A fitted model's guesses for real and hypothetical materials (not first-principles results).

[ML-r²SCAN+rVV10] K3B6O10Cl [#160], (11-20) slab: ionization energy = 5.66 eV
[ML-r²SCAN+rVV10] amorphous 42.2ZrO2-20.4Al2O3-15.6La2O3-21.8SiO2 (mol%) (remark: a learned potential made the glass): formation energy = -3.47 eV/atom
[ML-r²SCAN] Zr3Sc4Ni9Pd8 intermetallic [#186]: shear modulus = 67 GPa
[ML-r²SCAN with HSE06 band edges] TiAl2/6H-SiC(0001) (remark: this method failed a lab check): electron barrier = 0.75 eV
[ML-r²SCAN] yttrium scandium telluride YSc3Te6 [#11], (30-1) slab: ionization energy = 5.37 eV
[ML-r²SCAN] Mo, dilute Zr solute: heat of solution from its element = -0.18 eV
[ML-r²SCAN] SiO2/HfO2 (amorphous, oxide dipole layer with Zr/Ag = 75/25) (remark: a learned potential made the glass; this method failed a lab check; the HfO2 is largely crystalline): threshold shift = -0.425 V
[ML-r²SCAN with HSE06 band edges] tantalum platinum selenide Ta2Pt3Se8 [#55], arsenic incorporated on the selenium sublattice (remark: further charges may be stable): transition level above valence band (0/-1) = 0.44 eV